Surrogate-model predictions

Q: What does ML-estimated r2SCAN+rVV10 give for the rhombohedral HgIn(011̄2)/silica(100) (I4̄2d) interface (remark: this method failed a lab check: work of separation)?
A: The work of separation is 1.43 J/m².